Wherever a method is named below, the value is a machine-learned estimate of what it would give, not a calculation or measurement. Some random noise has been added.

ML-predicted r2SCAN best-site segregation energy (interface minus semiconductor interior) for Bi substituting for Si at the boundary between Si(100) and a film of MoN (remark: an idealized interface): about -0.5 eV.
ML-predicted r2SCAN puts the interfacial segregation energy for an interface between Be5Au (relaxed from COD 1510596) and Si(100) containing an extra F atom between lattice sites (remark: an idealized interface) at -2.2 eV.
In ML-predicted r2SCAN, the energy of segregation (dopant at the optimal interface site minus dopant in the semiconductor) associated with the Ga_Si substitutional defect at the interface of Pb on Si(110) (remark: an idealized interface) is -0.70 eV.
Modelling interstitial Co in the interfacial region of Ta/Ge(100) (remark: an idealized interface) with ML-predicted r2SCAN, one finds that the bulk-to-interface transfer energy (dopant energy at the best interface site minus that in the semiconductor) is about -2.0 eV.
Turning to an interface between amorphous Ta0.7La0.3O2.2 and Si(100) containing interstitial Sc (remark: an idealized interface; a learned potential made the glass), the ML-predicted r2SCAN interfacial segregation energy (energy at the preferred interface site, taking the semiconductor interior as zero) amounts to about -4.3 eV.
The value we adopt for the ML-predicted r2SCAN solute segregation energy (energy with the dopant at its preferred interface site less that with it in the semiconductor) of the Te_Si substitutional defect at the buried interface of amorphous Dy0.6Hf0.4O1.7-covered SiGe3(001) (remark: an idealized interface; a learned potential made the glass) is -2.2 eV.
For substitutional N on the Si site at the C49-TiSi2/SiGe(100) interface (remark: an idealized interface), the interfacial segregation energy expected from ML-predicted r2SCAN is about -3.23 eV.
Going by ML-predicted r2SCAN, the segregation energy (minimum dopant energy over interface sites minus its energy within the semiconductor) for one Ge atom in place of a host Si atom at the interface of Si(110) with an overlayer of CaSi (CrB type) (remark: an idealized interface) should be -0.13 eV.
Modelling Ni2Ge on Si(110) with a single Ti interstitial at the interface (remark: an idealized interface) with ML-predicted r2SCAN, one finds that the segregation energy (dopant energy at the best interface site minus that inside the semiconductor) is -1.92 eV.
With ML-predicted r2SCAN, the segregation energy for S at an interstitial site at an interface site in the SrSi (relaxed from COD 1538529)/Si(110) stack (remark: an idealized interface) is -3.5 eV.
The value we adopt for the ML-predicted r2SCAN segregation energy per atom (most stable interface position minus a position inside the semiconductor) of the Zr5Si3/Si(111) interface with an interstitial Ru atom (remark: an idealized interface) is -3.0 eV.
As for an extra Sc atom between lattice sites in the interfacial region of NbCo2Ga (relaxed from COD 1524143)/Si(100) (remark: an idealized interface), the dopant segregation energy (best interface site relative to the semiconductor interior, negative if the interface is preferred) with ML-predicted r2SCAN comes out at -3.3 eV.
This section concerns substitutional Zn on the Si site where YB2 meets Si(100) (remark: an idealized interface), whose segregation energy (energy change on moving the dopant from inside the semiconductor to its most stable interface site) in ML-predicted r2SCAN is -1.40 eV.
Modelling a single Ag interstitial at the plane of contact between amorphous HfO1.22N0.52 and SiGe(100) (remark: an idealized interface; a learned potential made the glass) with ML-predicted r2SCAN, one finds that the segregation energy is about -1.15 eV.
Within the ML-predicted r2SCAN approximation, the dopant segregation energy (best interface site relative to the semiconductor interior, negative if the interface is preferred) for the Hf interstitial at the Si3Ge(001) face beneath a layer of amorphous Ga2O3 (remark: an idealized interface; a learned potential made the glass) takes the value about -5.06 eV.
We consider an interstitial Ag atom at an interface site in the Ga/Si(111) stack (remark: an idealized interface), for which the ML-predicted r2SCAN dopant segregation energy is -2.2 eV.
For reference, the ML-predicted r2SCAN interfacial segregation energy for the Na_i defect where VGe2 (CrSi2 type) meets Si(110) (remark: an idealized interface) is -1.74 eV.
In the case of the B interstitial at the interface of SiGe(100) with an overlayer of amorphous ScTaO4 (remark: an idealized interface; a learned potential made the glass), the segregation energy (energy change on moving the dopant from inside the semiconductor to its most stable interface site) from ML-predicted r2SCAN is -2.6 eV.
